Estimated by a model fitted to DFT

At the estimated r2SCAN level, Cl(O) diffusing via V(O) [+3] in ZrSiO4 (I41/amd) (zircon-type) shows a hopping barrier for long-range diffusion of 2.26 eV.

At the ML-HSE06 level, a nearest-neighbor pair of Se on the O site and a N atom occupying an O site in HfZrO4 (Pc) (an ordered alloy) (remark: shallow levels aren't counted) shows a +1/-1 transition level relative to the CBM (downward) of 3.02 eV.

At the surrogate HSE06 level, an interstitial vanadium atom adjacent to an interstitial C atom in baddeleyite-type hafnium oxide shows an E_b (C(i)^{0} + vanadium(i)^{2+} → (C(i)-vanadium(i))^{2+}, energy cost of separating the pair) of 1.16 eV.

According to ML-predicted HSE06, Mg on the Al sublattice next to Na occupying one La site in rhombohedral LaAlO3 (remark: shallow levels aren't counted) has a 0/-1 level relative to the VBM of 0.48 eV.